Surrogate-model predictions for possibly hypothetical materials (not first-principles results):

Crystal	Functional	Remark	Valence band lineup (first layer measured from the second layer) [eV]
Ge0.78125Si0.21875/Al0.03125Si0.96875 heterostructure grown on Si(110)	ML-HSE06 + spin-orbit coupling	this method failed a lab check	0.84
Ga0.9375In0.0625As/InP heterostructure grown on AlP(001)	ML-HSE06 + spin-orbit coupling	this method failed a lab check	0.34
Cd0.5625Zn0.4375Se/InP0.5As0.5 heterostructure grown on Zn0.375Cd0.625Se(001)	ML-HSE06 + spin-orbit coupling	this method failed a lab check	-0.64
CdTe/Hg0.6875Cd0.3125S0.6875Te0.3125 heterostructure grown on CdTe(001)	ML-HSE06 + spin-orbit coupling	this method failed a lab check	-0.09
In0.8125Ga0.1875As0.75Sb0.25/AlP heterostructure grown on GaSb(001)	ML-HSE06 + spin-orbit coupling	this method failed a lab check	0.61
In0.25Al0.4375Ga0.3125N/Al0.9375Ga0.0625N on GaN(0001)	ML-HSE06 + spin-orbit coupling	this method failed a lab check	0.50
Ge0.6875Si0.3125/ZnSe0.75S0.25 heterostructure grown on Ge(110)	ML-HSE06 + spin-orbit coupling	this method failed a lab check	1.45
Ge/Zn0.5625Cd0.4375S on Si0.25Ge0.75(001)	ML-HSE06 + spin-orbit coupling	this method failed a lab check	2.01
In0.25Ga0.75As0.25Sb0.75/AlSb heterostructure grown on InAs(001)	ML-HSE06 + spin-orbit coupling	this method failed a lab check	0.35
CdTe/Hg0.1875Cd0.8125S0.4375Te0.5625 heterostructure grown on CdTe(001)	ML-HSE06 + spin-orbit coupling	this method failed a lab check	0.06
GaAs/Al0.6875In0.3125As heterostructure grown on GaAs(110)	ML-HSE06 + spin-orbit coupling	this method failed a lab check	0.20
GaSb/In0.1875Al0.0625Ga0.75Sb heterostructure grown on In0.125Al0.875As(001)	ML-HSE06 + spin-orbit coupling	this method failed a lab check	-0.04
Ga0.1875In0.8125As/In0.25Al0.75As0.75Sb0.25 heterostructure grown on In0.375Al0.625As(001)	ML-HSE06 + spin-orbit coupling	this method failed a lab check	0.15
In0.125Al0.1875Ga0.6875As/GaAs heterostructure grown on GaAs(001)	ML-HSE06 + spin-orbit coupling	this method failed a lab check	-0.05
In0.625Ga0.375P/In0.1875Al0.625Ga0.1875As0.375Sb0.625 on InP(001)	ML-HSE06 + spin-orbit coupling	this method failed a lab check	-0.64
GaP0.8125As0.1875/Al0.375In0.625Sb0.3125P0.6875 heterostructure grown on InP(001)	ML-HSE06 + spin-orbit coupling	this method failed a lab check	0.04
In0.625Al0.375As0.375P0.625/In0.25Ga0.75As0.3125P0.6875 heterostructure grown on GaAs(001)	ML-HSE06 + spin-orbit coupling	this method failed a lab check	-0.07
In0.5Al0.5As0.875P0.125/Ga0.3125Al0.6875As heterostructure grown on GaAs(001)	ML-HSE06 + spin-orbit coupling	this method failed a lab check	0.20
In0.0625Al0.9375As0.8125P0.1875/In0.5625Ga0.4375As0.5625Sb0.4375 on InAs0.25P0.75(110)	ML-HSE06 + spin-orbit coupling	this method failed a lab check	-0.90
InP0.5625As0.4375/GaSb0.875P0.125 heterostructure grown on InAs(001)	ML-HSE06 + spin-orbit coupling	this method failed a lab check	-0.67
MgSe/In0.5625Al0.4375As0.5625Sb0.4375 heterostructure grown on GaSb(001)	ML-HSE06 + spin-orbit coupling	this method failed a lab check	-1.91
In0.0625Al0.5Ga0.4375As/Ga0.5625In0.4375P heterostructure grown on Si(001)	ML-HSE06 + spin-orbit coupling	this method failed a lab check	0.27
Mg0.6875Hg0.3125Te/MgTe0.6875Se0.3125 heterostructure grown on CdTe(001)	ML-HSE06 + spin-orbit coupling	this method failed a lab check	0.40
HgSe/In0.625Ga0.375As0.1875P0.8125 heterostructure grown on In0.125Al0.875As(001)	ML-HSE06 + spin-orbit coupling	this method failed a lab check	0.33